crystal & symmetry & case & theory & ionization potential (IP) [eV] \\
\hline
Ba$_{3}$Cd$_{3}$P$_{2}$NF$_{3}$ & #4 & (1 0 0) facet & ML-r²SCAN & 3.5 \\